Within ML-r2SCAN+rVV10, cubic TiN(100) grown on cubic NiMnSb(100) is found to have a contact potential difference V_CPD of -1.07 eV.

Within ML-r2SCAN+rVV10, tetragonal Ti2N(110) grown on cubic Cu(111), coincidence cell 3 is found to have a contact potential difference V_CPD of -1.38 eV.

tetragonal PdHg(111) grown on hexagonal NdGa2(10-12), coincidence cell 4 was studied in ML-r2SCAN+rVV10, where its contact potential difference V_CPD equals 0.98 eV.

Within ML-r2SCAN+rVV10, R-3m Sb(0001) on Pm-3m TmAu(110) is found to have a contact potential difference V_CPD of 0.75 eV.

rhombohedral Bi(01-12) grown on cubic TbZn(111) was studied in ML-r2SCAN+rVV10, where its contact potential difference V_CPD equals 1.16 eV.

monoclinic CuAl(001) grown on HfTe(11-20) (P-6m2), coincidence cell 4 was studied in ML-r2SCAN+rVV10, where its contact potential difference V_CPD equals 0.66 eV.

tetragonal Zr2Ni(101) grown on cubic Nb(110) was studied in ML-r2SCAN+rVV10, where its contact potential difference V_CPD equals -1.09 eV.

Fm-3m Pt(111) on Cmcm ZrSi(001), fit 2 was studied in ML-r2SCAN+rVV10, where its contact potential difference V_CPD equals 2.29 eV.